formula, space group, theory, remark, result
orthorhombic LaK3P2, "Ibam, No. 72", ML-r2SCAN+rVV10, -, formation energy -0.81 eV/atom
amorphous GaGeSe (atomic ratio Ga:Ge:Se = 16:57:27), -, ML-r2SCAN with HSE06's shift, a learned potential made the glass; this method failed a lab check, predicted Tauc gap 0.67 eV
Pt3Sn(111)/Re-ended rhenium diboride-type ReB2(0001) interface, -, ML-r2SCAN+rVV10, this method failed a lab check, work of separation 4.37 J/m²
orthorhombic LiNaCsCl3, "Cmcm, No. 63", ML-r2SCAN+rVV10, -, mean electron effective mass 0.44 m_e